Estimates for ideal, clean interfaces

estimated r2SCAN+rVV10 run on tetragonal CuAu (001)/cubic GaSb (100) (remark: this method failed a lab check: work of separation) finished: work of separation (WoS) = 2.1 J/m²
estimated r2SCAN+rVV10 run on orthorhombic KAuO2 (010)/tetragonal LaOBr (001) finished: work of separation (WoS) = 0.19 J/m²
estimated r2SCAN+rVV10 run on L12 NbIr3 (111)/fcc Al (100) finished: work of separation (WoS) = 4.61 J/m²
estimated r2SCAN+rVV10 run on rhombohedral RhF3 (0001)/monoclinic Nb2O5 (100) finished: work of separation (WoS) = 1.17 J/m²